Estimates for ideal, clean interfaces

We ran ML-estimated r2SCAN+rVV10 on the hexagonal Mo<sub>2</sub>GaC(0001)/trigonal Co<sub>2</sub>AlSi<sub>2</sub>(11-20) interface and found that its ideal work of separation is 4.67 J/m2.

When R-3m SrZrN2(10-14) on P-421m BaS3(001) is calculated with ML-estimated r2SCAN+rVV10, the ideal work of separation is 0.87 J/m2.

When the tetragonal NbPd<sub>3</sub>(101)/trigonal SrZn<sub>2</sub>P<sub>2</sub>(0001) interface is calculated with ML-estimated r2SCAN+rVV10 (remark: this method failed a lab check: work of separation), the ideal work of separation is 3.01 J/m2.

We ran ML-estimated r2SCAN+rVV10 on the cubic NiMnSb(100)/cubic Mg<sub>3</sub>NF<sub>3</sub>(100) interface (remark: this method failed a lab check: work of separation) and found that its ideal work of separation is 1.95 J/m2.

We ran ML-estimated r2SCAN+rVV10 on the cubic OsSi(100)/rhombohedral AgScO<sub>2</sub>(01-12) interface and found that its ideal work of separation is 1.99 J/m2.

We ran ML-estimated r2SCAN+rVV10 on the BiOCl(001)/AgMg(110) interface (remark: this method failed a lab check: a work of adhesion's change between two substrates) and found that its ideal work of separation is 0.44 J/m2.

We ran ML-estimated r2SCAN+rVV10 on the hexagonal Pt<sub>2</sub>Ge(10-10)/loellingite FeAs<sub>2</sub>(010) interface (remark: this method failed a lab check: work of separation) and found that its ideal work of separation is 2.13 J/m2.

When the β-Co(111)/tetragonal NbRu(110) interface is calculated with ML-estimated r2SCAN+rVV10, the ideal work of separation is 4.91 J/m2.

We ran ML-estimated r2SCAN+rVV10 on the rhombohedral KYS<sub>2</sub>(0001)/NaCl-type LiI(100) interface and found that its ideal work of separation is 0.18 J/m2.

When the Pu2C3-type Y<sub>2</sub>C<sub>3</sub>(100)/cubic HfC(100) interface is calculated with ML-estimated r2SCAN+rVV10, the ideal work of separation is 1.63 J/m2.

We ran ML-estimated r2SCAN+rVV10 on the full-Heusler Co<sub>2</sub>FeAl(110)/cubic SrHg(110) interface and found that its ideal work of separation is 2.17 J/m2.

We ran ML-estimated r2SCAN+rVV10 on the hexagonal Zr<sub>5</sub>Si<sub>3</sub>(10-10)/orthorhombic LaRh(010) interface and found that its ideal work of separation is 2.39 J/m2.

We ran ML-estimated r2SCAN+rVV10 on Im-3m Na(110) on Pnma ZrGe(010) and found that its ideal work of separation is 0.94 J/m2.

We ran ML-estimated r2SCAN+rVV10 on the GaSe(0001) [P6<sub>3</sub>/mmc]/cubic CdTe(110) interface and found that its ideal work of separation is 0.19 J/m2.

When an orthorhombic ThS2(001)/cubic Rb2PtCl6(100) junction is calculated with ML-estimated r2SCAN+rVV10, the ideal work of separation is 0.5 J/m2.

We ran ML-estimated r2SCAN+rVV10 on Fm-3m NbN(100) on Cmce Ga(100) and found that its ideal work of separation is 1.45 J/m2.

When the CsCl-type HoRh(110)/hexagonal SrCuAs(10-12) interface is calculated with ML-estimated r2SCAN+rVV10 (remark: this method failed a lab check: work of separation), the ideal work of separation is 1.78 J/m2.

When the Ti-terminated CaTiO<sub>3</sub>(010)/Nb(110) interface is calculated with ML-estimated r2SCAN+rVV10 (remark: this method failed a lab check: a work of adhesion's change between two substrates), the ideal work of separation is 2.52 J/m2.

When the NaCl-type KI(110)/cubic AgBr(110) interface is calculated with ML-estimated r2SCAN+rVV10, the ideal work of separation is 0.47 J/m2.

We ran ML-estimated r2SCAN+rVV10 on the orthorhombic PtSi(101)/orthorhombic IrGe(101) interface and found that its ideal work of separation is 3.39 J/m2.

When the B-terminated ReB<sub>2</sub>(0001)/Cr(110) interface is calculated with ML-estimated r2SCAN+rVV10 (remark: this method has passed no lab check, and failed one on pairs that react), the ideal work of separation is 4.43 J/m2.

When the pyrite-type PdSb<sub>2</sub>(100)/MgCu2-type NdPt<sub>2</sub>(111) interface is calculated with ML-estimated r2SCAN+rVV10, the ideal work of separation is 2.29 J/m2.

When the rhombohedral Ca<sub>2</sub>PI(10-14)/tetragonal Cu<sub>2</sub>WS<sub>4</sub>(001) interface is calculated with ML-estimated r2SCAN+rVV10, the ideal work of separation is 0.32 J/m2.

We ran ML-estimated r2SCAN+rVV10 on Im-3m Fe(110) on I-42d CuGaSe2(110) (remark: this method failed a lab check: work of separation) and found that its ideal work of separation is 1.82 J/m2.

When the tetragonal Zr<sub>9</sub>S<sub>2</sub>(001)/cubic NaF(100) interface is calculated with ML-estimated r2SCAN+rVV10 (remark: this method failed a lab check: work of separation), the ideal work of separation is 0.75 J/m2.

When the tetragonal Mo<sub>3</sub>B<sub>2</sub>(100)/rhombohedral HgIn(01-12) interface is calculated with ML-estimated r2SCAN+rVV10, the ideal work of separation is 2.48 J/m2.

We ran ML-estimated r2SCAN+rVV10 on the cubic LuPd(110)/3C-Ag(111) interface and found that its ideal work of separation is 2.3 J/m2.

We ran ML-estimated r2SCAN+rVV10 on the orthorhombic RbO(001)/γ-Mg<sub>2</sub>GeO<sub>4</sub>(110) interface and found that its ideal work of separation is 0.98 J/m2.

When the hexagonal PtSb(10-11)/rhombohedral SbI<sub>3</sub>(10-11) interface is calculated with ML-estimated r2SCAN+rVV10 (remark: this method failed a lab check: work of separation), the ideal work of separation is 0.88 J/m2.

We ran ML-estimated r2SCAN+rVV10 on the cubic TiW(111) [bcc (111)]/body-centered cubic Mo(110) interface and found that its ideal work of separation is 4.81 J/m2.

When the orthorhombic V<sub>2</sub>B<sub>3</sub>(111)/trigonal SrMg<sub>2</sub>As<sub>2</sub>(0001) interface is calculated with ML-estimated r2SCAN+rVV10 (remark: this method failed a lab check: work of separation), the ideal work of separation is 1.47 J/m2.

When the Nb<sub>2</sub>C(01−12)/Tl(0001) interface is calculated with ML-estimated r2SCAN+rVV10 (remark: this method has passed no lab check, and failed one on pairs that react), the ideal work of separation is 1.92 J/m2.